# A fitted model's guesses for known or invented materials (not simulated directly)

crystal	space group	system	theory	remark	result
ScB2(10-11)/LaCuO2(11-20) contact, coincidence cell 3	-	-	ML-r²SCAN+rVV10 with HSE06 band edges	this method failed a lab check	n-type SBH 1.14 eV
Li5(HF2)2F8	C2/m	-	ML-DFT-r2SCAN	without LO-TO splitting	maximum zone-center phonon frequency (no LO-TO splitting) 2216 1/cm
monolayer ZrSe2 on ZrTe2	-	-	ML-r²SCAN+rVV10 with HSE06 band edges	this method failed a lab check	n-type SBH 0.26 eV
interface between K(110) and wurtzite-structured BeO(10−10)	-	-	ML-r²SCAN+rVV10 with HSE06 band edges	-	n-type SBH 3.49 eV
HgPt2O6	Pnnm	-	ML-DFT-r2SCAN	-	formation energy -0.43 eV per atom
a-SiO2/(Ge,Sr)O_x/a-HfO2 (Ge:Sr = 75:25 in the interlayer)	-	-	ML-DFT-r2SCAN	a learned potential made the glass; this method failed a lab check; the HfO2 is largely crystalline	shift in threshold voltage -0.407 V
Ti5Nb5P8Pd4Pt4	I4/m	-	ML-DFT-PBEsol	-	predicted band-gap energy 0.00 eV
GaAs	P63mc	P_As defect	ML-DFT-HSE06	further charges may be stable	(0/-1) CTL above the VBM 1.61 eV
Sr5Rh4Ni	P4/mmm	-	ML-DFT-r2SCAN	-	bulk modulus 53 GPa
Ti2CCl2–single-layer HfS2 interface	-	-	ML-r²SCAN+rVV10	-	unrelaxed W_sep 0.24 J/m²
Mn5LaGe3	Imm2	-	ML-DFT-PBEsol	-	bulk modulus 128 GPa
ordered Sr0.6Ca0.4Ni3O4	P-43m	-	ML-r²SCAN+U	-	G-modulus 68 GPa